Values estimated by a neural network for real and hypothetical materials.

At the ML-r2SCAN+rVV10 level, non-crystalline Ta0.57Si0.25Hf0.18O2.285 (remark: a learned potential made the glass) shows an E of 87 GPa.
According to ML-r²SCAN, Y3Na3TeS8 [R-3m, #166] has a formation energy from the elements of -1.68 eV per atom.
At the ML-r²SCAN level, the (010) facet of VCs3Se4 [Pnma, #62] shows an IP of 3.89 eV.
At the ML model of a dielectric-dependent hybrid with spin–orbit coupling level, β-(AlxGa1−x)2O3 (x = 0.625)/β-Al0.25In0.5Ga1.25O3, pseudomorphic on β-In0.5Ga1.5O3(010) (remark: this method failed a lab check) shows a conduction band lineup (β-Al0.25In0.5Ga1.25O3 measured from β-Al1.25Ga0.75O3) of -1.31 eV.
According to ML-r²SCAN, SrLiB2 [P4/mmm, #123] has a shear modulus G of 24.1 GPa.
At the ML-r2SCAN+U level, GaLa4O8 [C2/c, #15] shows an electron effective mass of 9.4 m_0.
At the ML-r2SCAN with HSE06 band edges level, Co incorporated on the La sublattice in LaOF [R-3m, #166] (remark: further charges may be stable) shows a charge-state transition level (0/−) referenced to the VBM of 2.84 eV.
According to ML-r2SCAN+rVV10 with HSE06 band edges, the interface between Zn (0001) and ZnTiO3 (0001) has a Schottky barrier Φn of 1.72 eV.
At the ML-HSE06 level, the (121) facet of Mo2AmNaO8 [I-4, #82] (from the bulk band edges) shows an IP of 7.74 eV.
At the ML-r2SCAN+rVV10 with HSE06 band edges level, the interface between Au (111) and BeO (10−10) shows a Schottky barrier Φn of 5.92 eV.
At the ML-r²SCAN level, the (001) facet of C6H6Br2O3 [C2/c, #15] shows a surface formation energy of 0.09 J m⁻².
At the ML-r2SCAN+rVV10 with HSE06 band edges level, a NbGe2 (10-10) contact to AgScO2 (01-12) (remark: this method failed a lab check) shows a Schottky barrier Φn of 1.01 eV.